Surrogate-model predictions

Crystal, Theory, Remark, Result
Pd20Te7(11-20) deposited on Tc(0001), ML-estimated r2SCAN+rVV10, -, ideal work of separation (W_sep) 3.58 J m-2
P21 HfZrO4(001) [ferroelectric hafnia (100)] on R-3m Ge4As2Te7(0001), ML-estimated r2SCAN+rVV10, -, ideal work of separation (W_sep) 0.44 J m-2
Ba(110) on a Mo2C(101) substrate, ML-estimated r2SCAN+rVV10, "this method has passed no lab check, and failed one on pairs that react", separation work 2.14 J m-2
Ba2NF(01-12) deposited on InGaO3(0001), ML-estimated r2SCAN+rVV10, -, ideal work of separation (W_sep) 1.09 J m-2
Pd(001) on a Na2O(111) substrate, ML-estimated r2SCAN+rVV10, this method failed a lab check: a work of adhesion's change between two substrates, separation work 0.75 J m-2
Sc2O2S(0001) deposited on KTbS2(10-14), ML-estimated r2SCAN+rVV10, -, ideal work of separation (W_sep) 0.46 J m-2
Pbam Bi2Al4O9(010) on P-3m1 SrMg2Bi2(10-11), ML-estimated r2SCAN+rVV10, -, ideal work of separation (W_sep) 0.69 J m-2
SrZnO2(101) deposited on CdCl2(0001), ML-estimated r2SCAN+rVV10, -, ideal work of separation (W_sep) 0.36 J m-2
NiSb2(010) deposited on NaYS2(0001), ML-estimated r2SCAN+rVV10, this method failed a lab check: work of separation, ideal work of separation (W_sep) 0.4 J m-2
Ti5Al2C3(0001) deposited on LaB6(111), ML-estimated r2SCAN+rVV10, -, ideal work of separation (W_sep) 3.83 J m-2
rhombohedral Ga2O3(0001) deposited on Rb2P3(001), ML-estimated r2SCAN+rVV10, -, ideal work of separation (W_sep) 0.74 J m-2
Co2MnSi(111) deposited on Sr3GaN3(0001), ML-estimated r2SCAN+rVV10, this method failed a lab check: work of separation, ideal work of separation (W_sep) 2.51 J m-2